Machine-learning estimates, not calculations

| crystal | theory | remark | result |
|---|---|---|---|
| sodium(110) bonded to TiSi-ended pentatitanium trisilicide (0001) | ML-r2SCAN+rVV10 | this method has passed no lab check, and failed one on pairs that react | separation work 1.21 J/m2 |
| P6_3/mmc AuSn(0001) deposited on Cmcm nickel monoboride (111) | ML-r2SCAN+rVV10 | - | ideal work of separation (W_sep) 2.11 J/m2 |
| P63/mmc Hf(10-11) on Fm-3m TbN(100) | ML-r2SCAN+rVV10 | this method failed a lab check: work of separation | ideal work of separation (W_sep) 2.99 J/m2 |
| Pm-3n niobium-tin(110) deposited on Pnma NdRhO3(100) | ML-r2SCAN+rVV10 | this method failed a lab check: work of separation | ideal work of separation (W_sep) 5.05 J/m2 |
| P6_3/mmc scandium monotelluride (10-13) deposited on P6_3/mmc manganese telluride (0001) | ML-r2SCAN+rVV10 | this method failed a lab check: work of separation | ideal work of separation (W_sep) 1.06 J/m2 |
| Fm-3m CrN(100) on Fd-3m Co3O4(100) | ML-r2SCAN+rVV10 | - | ideal work of separation (W_sep) 2.27 J/m2 |
| Pnnm calcium chloride (010) deposited on Pa-3 platinum diarsenide (110) | ML-r2SCAN+rVV10 | - | ideal work of separation (W_sep) 0.69 J/m2 |
| P6_3/mmc PtSn(10-10) deposited on Im-3m chromium(100) | ML-r2SCAN+rVV10 | - | ideal work of separation (W_sep) 2.69 J/m2 |
| R3m nickel(II) sulfide (02-21) deposited on Fm-3m holmium monosulfide (100) | ML-r2SCAN+rVV10 | - | ideal work of separation (W_sep) 1.68 J/m2 |
| P-62m Pt2Ge(10-10) on R-3m NaHoS2(0001) | ML-r2SCAN+rVV10 | this method failed a lab check: work of separation | ideal work of separation (W_sep) 0.61 J/m2 |
| Fd-3m LuIr2(100) deposited on Imm2 copper germanium telluride (101) | ML-r2SCAN+rVV10 | - | ideal work of separation (W_sep) 2.87 J/m2 |
| Pm-3m Ti3AlC(100) deposited on P4/nmm lanthanum oxyfluoride (101) | ML-r2SCAN+rVV10 | this method failed a lab check: work of separation | ideal work of separation (W_sep) 1.27 J/m2 |
| I4/mmm WSi2(001) on I-42m Cu2CdGeTe4(001) | ML-r2SCAN+rVV10 | this method failed a lab check: work of separation | ideal work of separation (W_sep) 1.29 J/m2 |
| Cmcm FeAl6(111) deposited on P6_222 niobium disilicide (10-10) | ML-r2SCAN+rVV10 | - | ideal work of separation (W_sep) 2.91 J/m2 |
| tantalum(110) bonded to lanthanum gallate (120) | ML-r2SCAN+rVV10 | this method failed a lab check: a work of adhesion's change between two substrates | separation work 2.61 J/m2 |
| Fm-3m sodium fluoride (100) deposited on P-4m2 CdZnTe2(001) [zincblende (100)] | ML-r2SCAN+rVV10 | - | ideal work of separation (W_sep) 0.38 J/m2 |
| Fm-3m calcium(111) deposited on Fm-3m vanadium dihydride (111) | ML-r2SCAN+rVV10 | - | ideal work of separation (W_sep) 1.56 J/m2 |
| P4/mmm titanium aluminide (110) deposited on Pbam Bi2Al4O9(001) | ML-r2SCAN+rVV10 | this method failed a lab check: work of separation | ideal work of separation (W_sep) 1.32 J/m2 |
| I41/amd YSi2(101) on Pnma CuSbS2(001) | ML-r2SCAN+rVV10 | this method failed a lab check: work of separation | ideal work of separation (W_sep) 1.41 J/m2 |
| P6_3/mmc cobalt(0001) deposited on Fddd titanium disilicide (010) | ML-r2SCAN+rVV10 | - | ideal work of separation (W_sep) 3.89 J/m2 |
| I4_1/amd tin(101) deposited on P6/mmm LaGa2(10-11) | ML-r2SCAN+rVV10 | - | ideal work of separation (W_sep) 1.6 J/m2 |
| I4/m Ti5Te4(110) deposited on P2_1/c lanthanum oxyorthosilicate (100) | ML-r2SCAN+rVV10 | this method failed a lab check: work of separation | ideal work of separation (W_sep) 0.71 J/m2 |
| P4_2/mnm iridium oxide (101) deposited on Pnma titanium monoboride (001) | ML-r2SCAN+rVV10 | - | ideal work of separation (W_sep) 4.94 J/m2 |
| P6_422 tantalum disilicide (0001) deposited on I4/m digallium pentatelluride (100) | ML-r2SCAN+rVV10 | this method failed a lab check: work of separation | ideal work of separation (W_sep) 1.4 J/m2 |